Estimates, from a fitted model

ML-estimated fundamental band gap [electron volts]
AuS₂NCl₄ = 2.42
Ge0.2Te0.11Sr0.89Se0.8 = 2.14
As₈Sr₇Se₁₉ = 1.56
Cd₄GeS₆Co₀.₀₀₃₅Mn₀.₀₀₁₅ (No. 9) = 2.49
La1.98Nd0.02Ga0.33SbS5 = 1.86
Cd₀.₈In₂.₀₁₆Bi₀.₀₈₄Ag₀.₁Te₄ = 0.95
Mg₀.₃Sn₀.₇Se = 0.93
Ca3ZrCuN4 = 1.84
Tb₀.₂Lu₁.₈Si₂O₇ = 7.10
KSr₀.₁₂Cd₀.₈₈PS₄ = 3.24
GeYb₃(SCl₂)₂ = 1.71
BaZn3Te3O = 1.92
KTbS₄ = 2.42
Na₀.₉₄Ag₀.₀₆S₂ = 2.18
Ca₂LuSb₀.₉P₀.₁O₆ = 4.35
CoCu₁.₈₅Rb₀.₁₅O₃ = 1.12
Dy₄I₆O = 0.85
Al₀.₀₉Ga₀.₉₁As = 1.52
V₀.₇P₀.₃Sn₂O₆ = 2.83
Ba₂ZnSO₆ = 5.51
Cu₆AsSe₅Cl (No. 216) = 1.21
SnFBr (No. 62) = 3.55
Yb(PS₂)₂ = 1.72
Hg₂.₄Tl₀.₆AsSe₄I = 1.96
Zn0.95Mn0.05Sb = 0.58
Sr₃Bi₁.₀₆N₀.₉₄₀₉S₀.₀₂₉₁O₀.₀₅ = 0.87
LaP₂H₇I₇O₃ = 2.81
NdH₆N₃O₉ = 4.09
Fe₀.₈₈Ti₁.₁₂O₃ = 1.44
Cs₂ZrN₀.₁₅Cl₅.₈₅ = 4.10
Sr₀.₂Ba₀.₈O = 4.11
CsPb₀.₇₄Sn₀.₂₆I₃ = 1.45